Predictions of a model fitted to DFT for known or invented materials (not simulated directly):

When cubic Nb$_3$Pt(110) on top of rhombohedral HgIn(11$\bar{2}$0) is calculated with ML-r2SCAN+rVV10, the work function of Nb$_3$Pt minus that of HgIn is 0.0 eV.
When tetragonal TaO$_2$(100) on top of tetragonal TiAlN$_2$(001) [rock salt (100)], lattice match 3 is calculated with ML-r2SCAN+rVV10, the work function of TaO$_2$ minus that of TiAlN$_2$ is 2.7 eV.